The numbers that follow are not calculations or measurements: all are machine-learned estimates of what the specified method would give. Some random noise has been added.

The relaxed work of separation (cost per unit area of detaching the film, with the impurity on the more favourable face) for an overlayer of Mo(110) on Pd-ended PdCoO$_2$(0001) with zirconium at 0.30 monolayer coverage at the buried interface (remark: this method has passed no lab check, and failed one on pairs that react), according to estimated r2SCAN+rVV10, is 2.8 J m⁻².
The estimated HSE functional places the overall binding energy for a monovacancy with two Se and two Sb substituted in its first shell in Si (remark: all defects neutral) at 8.4 eV.
We consider the Rh(111)/LiNbO$_3$(11$\bar{2}$0) stack with 3.3e14 atoms/cm² of sulfur between the layers (remark: this method failed a lab check: a work of adhesion's change between two substrates), for which the estimated r2SCAN+rVV10 work of separation (relaxed separated slabs minus the joined interface, per unit area, with the impurity on its preferred side) is 0.5 J m⁻².
For the As_Ge substitutional defect at the interface of Ge(001) with an overlayer of Ni$_2$P (remark: an idealized interface), the segregation energy (minimum dopant energy over interface sites minus its energy within the semiconductor) expected from estimated r²SCAN is about -1.2 eV.
The estimated HSE data give the E_b (energy cost of separating the pair) for neutral pair from neutral constituents for a vanadium interstitial neighboring a Ti dopant on a La site in hexagonal lanthanum oxide as 1.98 eV.
Applied to the defect in diamond cubic Si (Fd-3m) made by adding the sulfur interstitial to a vacancy whose nearest neighbours include two Se, estimated HSE gives the interstitial binding energy (relative to the existing neutral cluster and a distant neutral interstitial, positive if bound) as about 3.6 eV.
Density functional theory with estimated HSE puts the pairing energy (neutral defects, positive means attraction) for Al on W's site next to N on S's site in 2H-WS2 (P63/mmc) at 0.7 eV.
We consider Ru at an interstitial site neighboring a S substitutional (Ru_i–S_Ge) in Ge, for which the estimated HSE association energy (neutral pair from neutral constituents, > 0 is attractive) is about 1.6 eV.
Within the estimated HSE approximation, the binding energy of the complex for neutral defects (energy released on pairing) for the Cr_i–N_i center in diamond-cubic Ge (Fd-3m) takes the value about 2.4 eV.
Note on one germanium atom in place of a host Si atom at the interface that Si(111) forms with PdGe (remark: an idealized interface): interfacial segregation energy with estimated r²SCAN is about 0.2 eV.
Estimated r²SCAN predicts the energy of segregation (dopant at the optimal interface site minus dopant in the semiconductor) for a single ruthenium interstitial located at the Ge(110)/Ru$_2$Si boundary (remark: an idealized interface) to be about -2.12 eV.
